* CsTeOF5 in P1, #1, Cs–Te antisite pair, charge: 0: ML-r2SCAN ΔE for site exchange of a nearby atom pair 4.59 eV
* V3Sb in Pm-3n: ML-PBEsol + spin-orbit coupling room-temperature resistivity 99 μΩ-cm
* Sc0.5Ti0.5O1.27N0.32 on Ge: ML-r²SCAN with hybrid band edges (remark: a learned potential made the glass; this method failed a lab check) electron barrier height 1.30 eV
* LaScAl2O6 in P4/mmm, #123, (110) facet: ML-r2SCAN ionization potential 6.60 eV